Surrogate-model predictions for possibly hypothetical materials (not first-principles results).

F-43m InSb(110) on I-42d CuGaTe2(110) by ML-r2SCAN+rVV10 with HSE06 band edges => valence offset (film less substrate) 0.2 eV
Bi₂Sn₂O₇(110) on top of PrSF(001), coincidence cell 2 by ML-r2SCAN+rVV10 with HSE06 band edges (remark: 4f levels left out) => valence offset (film less substrate) -0.8 eV
Cu₂CdSnS₄(001) on top of Sm₂O₂S(0001), coincidence cell 2 by ML-r2SCAN+rVV10 with HSE06 band edges (remark: 4f levels left out) => valence offset (film less substrate) 0.8 eV
Mg₃Nb₆O₁₁(11-20) on top of Ca₄Bi₂O(001) by ML-r2SCAN+rVV10 with HSE06 band edges => valence offset (film less substrate) -0.7 eV
P21/c LaVO4(001) on Pm-3m SrTiO3(100) by ML-r2SCAN+rVV10 with HSE06 band edges => valence offset (film less substrate) -1.0 eV
AlInAs₂(001) [zincblende (100)] on top of Mg₂NF(001) by ML-r2SCAN+rVV10 with HSE06 band edges => valence offset (film less substrate) 1.2 eV
Sr₃GeO(010) on top of rhombohedral Al₂O₃(0001) by ML-r2SCAN+rVV10 with HSE06 band edges => valence offset (film less substrate) 5.5 eV
ZnTe(110) on top of orthorhombic BaTiO₃(100) by ML-r2SCAN+rVV10 with HSE06 band edges => valence offset (film less substrate) 2.5 eV
R-3m RbYS2(0001) on R-3m RbLaO2(0001) by ML-r2SCAN+rVV10 with HSE06 band edges => valence offset (film less substrate) 0.4 eV
K₂PtCl₆(110) on top of BeS(110) by ML-r2SCAN+rVV10 with HSE06 band edges => valence offset (film less substrate) -1.2 eV
ZnSe(110) on top of CuAlSe₂(110) by ML-r2SCAN+rVV10 with HSE06 band edges => valence offset (film less substrate) -0.4 eV
YCrO₃(110) on top of InGaO₃(0001) by ML-r2SCAN+rVV10 with HSE06 band edges => valence offset (film less substrate) 1.1 eV